# ML estimates for materials that may not exist

ThV$_{2}$O$_{7}$ in C2/m / ML-r2SCAN / shear elastic modulus: 24.1 GPa